Surrogate-model predictions

When Fm-3m Au(110) on Pnma Ru2Si(100) is calculated with estimated r2SCAN+rVV10, the work per unit area to separate the interface into two free surfaces is 3.28 J m⁻².

We ran estimated r2SCAN+rVV10 on an Ag(111)/BeAl2O4(100) stack (remark: this method failed a lab check: a work of adhesion's change between two substrates) and found that its reversible work per unit area to separate the interface into two free surfaces is 1.14 J m⁻².

We ran estimated r2SCAN+rVV10 on NiTe2(0001) [P-3m1] on top of CaCd2P2(0001) [P-3m1] (remark: this method failed a lab check: work of separation) and found that its work per unit area to separate the interface into two free surfaces is 0.57 J m⁻².

We ran estimated r2SCAN+rVV10 on Fd-3m Ge(110) on I-42d CuInS2(101) and found that its work per unit area to separate the interface into two free surfaces is 1.25 J m⁻².

When NdPt2(110) [Fd-3m] on top of TaSi2(10-10) [P6_422] is calculated with estimated r2SCAN+rVV10, the work per unit area to separate the interface into two free surfaces is 3.81 J m⁻².

When F-43m TbNiSb(110) on F-43m ZnSe(110) is calculated with estimated r2SCAN+rVV10, the work per unit area to separate the interface into two free surfaces is 1.07 J m⁻².

When TaSi2(0001) [P6_422] on top of Cr2AlC(0001) [P6_3/mmc] is calculated with estimated r2SCAN+rVV10, the work per unit area to separate the interface into two free surfaces is 5.65 J m⁻².

When CoGa3(001) [P4_2/mnm] on top of NdZn(111) [Pm-3m] is calculated with estimated r2SCAN+rVV10, the work per unit area to separate the interface into two free surfaces is 2.75 J m⁻².

We ran estimated r2SCAN+rVV10 on HfB2(0001) [P6/mmm] on top of DyH2(111) [Fm-3m] and found that its work per unit area to separate the interface into two free surfaces is 3.31 J m⁻².

When a Sc(0001)/rock salt-structured TaN(110) stack is calculated with estimated r2SCAN+rVV10 (remark: this method has passed no lab check, and failed one on pairs that react), the reversible work per unit area to separate the interface into two free surfaces is 4.18 J m⁻².

We ran estimated r2SCAN+rVV10 on YCrO3(001) [Pnma] on top of Si(110) [Fd-3m] and found that its work per unit area to separate the interface into two free surfaces is 2.17 J m⁻².

When V2AlC(0001) [P6_3/mmc] on top of AuZn(111) [Pm-3m] is calculated with estimated r2SCAN+rVV10, the work per unit area to separate the interface into two free surfaces is 3.84 J m⁻².